Neural-network predictions for known or invented materials (not calculations):

Within ML-r2SCAN with HSE06 band edges, the VRh/Si(100) contact, with Sb segregated at the interface (remark: this method failed a lab check) is found to have an electron barrier of 0.48 eV.
the Zr$_{2}$Ga/ZnO(0001) contact was studied in ML-r2SCAN with HSE06 band edges (remark: this method failed a lab check), where its electron barrier equals -0.45 eV.
ZrOs2 on 3C-SiC(110) was studied in ML-r2SCAN with HSE06 band edges (remark: this method failed a lab check), where its electron barrier equals 0.50 eV.
Within ML-r2SCAN with HSE06 band edges, ScPt on β-Ga2O3(100) (remark: this method failed a lab check) is found to have an electron barrier of 0.09 eV.
Ni on SiGe(110) was studied in ML-r2SCAN with HSE06 band edges (remark: this method failed a lab check), where its electron barrier equals 0.71 eV.
the TiCu$_{2}$Al/AlN(000-1) contact was studied in ML-r2SCAN with HSE06 band edges (remark: this method failed a lab check), where its electron barrier equals 2.32 eV.
Ti3Cu4 on CdS(000-1) was studied in ML-r2SCAN with HSE06 band edges (remark: this method failed a lab check), where its electron barrier equals 0.32 eV.
Within ML-r2SCAN with HSE06 band edges, the IrGe/ZnO(0001) contact (remark: this method failed a lab check) is found to have an electron barrier of 0.10 eV.
the TaB/Ga$_{2}$AsSb(110) contact was studied in ML-r2SCAN with HSE06 band edges (remark: this method failed a lab check), where its electron barrier equals 0.04 eV.
Within ML-r2SCAN with HSE06 band edges, the Ti$_{2}$Pd$_{3}$/CdS(0001) contact (remark: this method failed a lab check) is found to have an electron barrier of -0.14 eV.
Within ML-r2SCAN with HSE06 band edges, VGe2 on ZnSe(001) (remark: this method failed a lab check) is found to have an electron barrier of 1.10 eV.
Within ML-r2SCAN with HSE06 band edges, the YH$_{2}$/3C-SiC(100) contact (remark: this method failed a lab check) is found to have an electron barrier of 0.43 eV.
the VPt/Si(111) contact was studied in ML-r2SCAN with HSE06 band edges (remark: this method failed a lab check), where its electron barrier equals 0.65 eV.
Within ML-r2SCAN with HSE06 band edges, the Hf$_{3}$Rh$_{5}$/Si(110) contact (remark: this method failed a lab check) is found to have an electron barrier of 0.58 eV.
Within ML-r2SCAN with HSE06 band edges, the Fe$_{3}$Sn/AlGaN$_{2}$(10-10) contact (remark: this method failed a lab check) is found to have an electron barrier of 1.92 eV.
Within ML-r2SCAN with HSE06 band edges, the RhSn$_{2}$/AlN(10-10) contact (remark: this method failed a lab check) is found to have an electron barrier of 2.93 eV.
V3B2 on Si(111), with segregated La was studied in ML-r2SCAN with HSE06 band edges (remark: this method failed a lab check), where its electron barrier equals 0.34 eV.
Within ML-r2SCAN with HSE06 band edges, the Sc$_{5}$Si$_{3}$/Si(110) contact (remark: this method failed a lab check) is found to have an electron barrier of 0.26 eV.
Within ML-r2SCAN with HSE06 band edges, the AuPb$_{2}$/4H-SiC(0001) contact (remark: this method failed a lab check) is found to have an electron barrier of 1.44 eV.
the Re/Ge(110) contact was studied in ML-r2SCAN with HSE06 band edges (remark: this method failed a lab check), where its electron barrier equals 0.46 eV.
Within ML-r2SCAN with HSE06 band edges, the La$_{4}$Rh$_{3}$/Ge(111) contact (remark: this method failed a lab check) is found to have an electron barrier of 0.42 eV.
Within ML-r2SCAN with HSE06 band edges, the ErBi/AlGaN$_{2}$(0001) contact (remark: this method failed a lab check; 4f levels left out) is found to have an electron barrier of 1.36 eV.
Within ML-r2SCAN with HSE06 band edges, the ZrAl$_{3}$/CdTe(001) contact (remark: this method failed a lab check) is found to have an electron barrier of 0.32 eV.
Within ML-r2SCAN with HSE06 band edges, the RhBi/ZnO(000-1) contact (remark: this method failed a lab check) is found to have an electron barrier of 0.88 eV.